Estimates, from a fitted model

For each compound: ML-estimated E_g [electron volts]; ML-estimated highest phonon frequency [THz]; ML-estimated low-frequency dielectric constant; ML-estimated enthalpy of formation ΔH_f [eV/atom]; ML-estimated hardness [GPa]
In$_{2}$Se$_{2}$S = 1.9 9.8 11.9 -0.66 1.7
Cs3Ge0.9Cd0.1P2 = 1.3 11 12.1 -0.50 1.6
Cu$_{2}$K$_{4}$SiZn = 1.5 10 8.8 -0.07 1.1
Sr$_{2}$LiZnGeN$_{3}$ = 1.8 21 16.4 -0.65 6.3
EuBe3CoO6 = 2.4 28 11.6 -2.75 12
Lu$_{0.66}$Ho$_{0.34}$AsO$_{4}$ = 5.6 27 9.4 -2.68 6.9
Tl$_{5}$Fe$_{6}$Sb$_{5}$S$_{22}$ = 1.2 12 20.3 -0.41 1.3
BaTl$_{2}$SnSe$_{4}$ = 1.5 6.8 19.5 -0.90 1.2
Tb$_{4}$Se$_{3}$N$_{1.98}$O$_{0.02}$ = 1.9 13 16.1 -2.06 5.3
Pr$_{2}$Pb$_{2}$Se$_{7}$ = 0.8 6.0 42.3 -1.18 1.6
MnSi$_{2}$TeO$_{7}$ = 3.9 32 8.5 -2.35 5.7
Ga$_{0.7}$Lu$_{0.3}$AgO$_{2}$ = 2.6 20 10.6 -1.76 6.2
La$_{2}$GaCuSe$_{5}$ = 1.6 7.5 18.7 -1.51 3.0
CaNS2Sb = 1.9 22 15.9 -0.85 2.7
Hf$_{0.98}$Mo$_{0.02}$Sn$_{2}$Cl$_{12}$ = 3.4 12 5.3 -1.37 0.9
Be$_{3}$NbS$_{5}$F = 2.4 22 10.2 -1.40 4.4
Li$_{2}$EuGeSe$_{4}$ = 2.2 10 11.0 -1.31 2.0
KAlTe$_{2}$ = 2.7 10 9.6 -0.96 1.0
Na2CoBr4 = 3.3 7.2 6.3 -1.35 0.74
In$_{2}$SiAg$_{2}$S$_{6}$ = 2.4 16 10.2 -0.63 2.3
CaCuSeF = 2.9 9.9 12.9 -2.21 2.3
Y$_{4}$GaSbSe$_{9}$ = 1.4 8.0 18.4 -1.56 3.3
K3V3Bi2O14 [Pnma] = 2.1 27 12.3 -1.96 3.0
Al$_{0.78}$In$_{0.22}$P = 2.4 13 10.2 -0.67 6.8
NbGaS$_{4}$ [#187] = 1.8 14 12.5 -0.97 2.9
NaTmS$_{4}$O$_{14}$ = 7.1 40 6.5 -1.93 2.6
NbY(SeO4)2 = 3.6 28 23.8 -2.13 4.7
RbTb$_{0.25}$Dy$_{0.75}$CdTe$_{3}$ = 1.7 5.2 12.5 -1.19 1.3
EuCu$_{2}$AsO$_{4}$ = 1.9 21 12.8 -1.75 4.1
SbCs0.96K0.04Se2 = 1.7 6.5 17.5 -0.75 0.66
Bi$_{0.4}$La$_{1.6}$O$_{3}$ [#14] = 3.2 17 29.4 -3.18 5.9
InCuSb3Se7 = 1.0 6.8 43.4 -0.32 1.5